{"compound": "a-Ti–Al–C (17 at.% Ti, 10 at.% Al and 73 at.% C)", "method": "ML-DFT-r2SCAN", "remark": "a learned potential made the glass", "formation energy [eV/atom]": -0.01}
{"compound": "a-Zr0.51Al0.29Hf0.2Ox", "method": "ML-r2SCAN+rVV10", "remark": "a learned potential made the glass", "formation energy [eV/atom]": -3.56}
{"compound": "a-Ag–Si–Se (19 at.% Ag, 7 at.% Si and 74 at.% Se)", "method": "ML-r2SCAN+rVV10", "remark": "a learned potential made the glass", "formation energy [eV/atom]": -0.03}
{"compound": "a-Si-Al-O-N (cation ratio Si:Al = 63:37, N/(N+O) = 0.33)", "method": "ML-r2SCAN+rVV10", "remark": "a learned potential made the glass", "formation energy [eV/atom]": -2.34}
{"compound": "a-Ga–Te (22 at.% Ga and 78 at.% Te)", "method": "ML-r2SCAN+rVV10", "remark": "a learned potential made the glass", "formation energy [eV/atom]": -0.10}
{"compound": "a-La–B–O (59 at.% La, 33 at.% B and 8 at.% O, mass density 2.502 g cm⁻³)", "method": "ML-r2SCAN+rVV10", "remark": "a learned potential made the glass", "formation energy [eV/atom]": -0.38}
{"compound": "a-Ge–Si–Sb–Te (28 at.% Ge, 8 at.% Si, 15 at.% Sb and 49 at.% Te)", "method": "ML-r2SCAN+rVV10", "remark": "a learned potential made the glass", "formation energy [eV/atom]": 0.06}
{"compound": "a-Fe–Ta–Si–N (70 at.% Fe, 5 at.% Ta, 7 at.% Si and 18 at.% N)", "method": "ML-DFT-r2SCAN", "remark": "a learned potential made the glass", "formation energy [eV/atom]": -0.04}
{"compound": "a-Y0.37Ti0.28P0.18Al0.17Ox", "method": "ML-r2SCAN+rVV10", "remark": "a learned potential made the glass", "formation energy [eV/atom]": -3.39}
{"compound": "a-Si-Ti-O-N (cation ratio Si:Ti = 71:29, N/(N+O) = 0.68)", "method": "ML-r2SCAN+rVV10", "remark": "a learned potential made the glass", "formation energy [eV/atom]": -1.74}
{"compound": "a-Si0.52Ba0.31Zr0.17Ox", "method": "ML-r2SCAN+rVV10", "remark": "a learned potential made the glass", "formation energy [eV/atom]": -3.25}
{"compound": "a-Sn–Ge–S (28 at.% Sn, 48 at.% Ge and 24 at.% S)", "method": "ML-r2SCAN+rVV10", "remark": "a learned potential made the glass", "formation energy [eV/atom]": -0.03}